Hf2NbOs in Fm-3m, (211) surface by ML-r²SCAN → ΔE_H* (r2SCAN) -1.13 eV
Zr2RuOs in Fm-3m, (110) surface plane by ML-r²SCAN → ΔE_H* (r2SCAN) -1.27 eV
Y3Pd2Ge3 in P-62m, (11-21) surface by an ML model of the study of adsorption in HSE06 (starting from r²SCAN+rVV10's structures) → O adsorption energy (HSE06) -1.75 eV
La8IrCu2 in C2/m, (10-1) surface plane by ML-RPBE → DFT-RPBE adsorption energy E_ads of H -0.71 eV
TaNbSn in P4/nmm, (001) surface plane by an ML model of the study of adsorption in HSE06+D4 (starting from r²SCAN's structures) → ΔE_ads of H (HSE06-D4) 0.02 eV
La3Hf5Te4As7 in I4/mmm, (001) surface plane by ML-RPBE → DFT-RPBE adsorption energy E_ads of H 0.73 eV
TiMoSi in Pnma, (210) surface plane by ML-RPBE → DFT-RPBE adsorption energy E_ads of N -1.53 eV
Y5Ni2Ge in I4/mcm, (101) surface plane by ML-r²SCAN → ΔE_O* (r2SCAN) -3.61 eV
Tb3WB7 in Cmcm, (130) surface plane by an ML model of the study of adsorption in HSE06 (starting from r²SCAN's structures) → adsorption energy E_ads of NH3 calculated with the HSE06 hybrid functional -1.44 eV
Mn2Fe5In in I4/mmm, (001) surface plane by ML-RPBE → *OH adsorption energy ΔE from RPBE -0.54 eV
KAuBiBr in P-3m1, (0001) surface plane by ML-r²SCAN → ΔE_ads(H2O) at the r²SCAN level -0.44 eV
LaCu4SiAg in C2, (20-1) surface plane by ML-RPBE → DFT-RPBE adsorption energy E_ads of Cl -1.97 eV
RbSb4N4 in I4/m, (100) surface plane by an ML model of the study of adsorption in HSE06 (starting from r²SCAN's structures) → H adsorption energy (HSE06) -0.38 eV
HfPd7Pt5Rh4Au5 in P2/c, (110) surface plane by ML-BEEF-vdW, on RPBE's structures → adsorption energy ΔE_ads of CH3 calculated with the BEEF-vdW functional 0.61 eV
W3IrSn3 in Cmcm, (112) surface by an ML model of the study of adsorption in HSE06 (starting from r²SCAN's structures) → H adsorption energy (HSE06) -0.88 eV
Mg5Ta in R32, (10-11) surface plane by ML-RPBE → DFT-RPBE adsorption energy E_ads of H -0.43 eV